Estimated by a model fitted to DFT

Within estimated r2SCAN+rVV10, the hexagonal Zr (0001)/cubic Ir (100) interface is found to have a work per unit area to separate the interface into two free surfaces of 6.7 J m⁻².
the orthorhombic NiSi (001)/orthorhombic TiGe2 (111) interface was studied in estimated r2SCAN+rVV10, where its work per unit area to separate the interface into two free surfaces equals 2.2 J m⁻².
the defect chalcopyrite ZnIn2Te4 (001)/cubic ZnSe2 (100) interface was studied in estimated r2SCAN+rVV10, where its work per unit area to separate the interface into two free surfaces equals 0.6 J m⁻².
Within estimated r2SCAN+rVV10, the tetragonal ZrH2 (112)/tetragonal ZrO2 (001) interface (remark: this method failed a lab check: work of separation) is found to have a work per unit area to separate the interface into two free surfaces of 1.6 J m⁻².
Im-3m Mo(110) on Fm-3m NaI(110) was studied in estimated r2SCAN+rVV10 (remark: this method failed a lab check: work of separation), where its work per unit area to separate the interface into two free surfaces equals 0.9 J m⁻².
Within estimated r2SCAN+rVV10, the cubic Mo3Ga (111)/TiSi2 (010) (Cmcm) interface is found to have a work per unit area to separate the interface into two free surfaces of 4.4 J m⁻².
Within estimated r2SCAN+rVV10, the tetragonal PdHg (110)/trigonal SnS2 (0001) interface (remark: this method failed a lab check: work of separation) is found to have a work per unit area to separate the interface into two free surfaces of 0.6 J m⁻².
Within estimated r2SCAN+rVV10, the cubic TmAu (110)/hcp Os (10-11) interface is found to have a work per unit area to separate the interface into two free surfaces of 4 J m⁻².